Estimated by a model fitted to DFT

m-ZrO2, Sc–K defect pair (Sc_Zr–K_i)
functional: ML-estimated DFT-HSE06
binding energy ((Sc_Zr-K_i)× from Sc_Zr′ + K_i•, energy cost of separating the pair): 0.51 eV

cubic Y2O3 (Ia-3), interstitial H next to interstitial Ni
functional: surrogate DFT-HSE06
remark: shallow levels aren't counted
ε(-/0) − E_v: 3.65 eV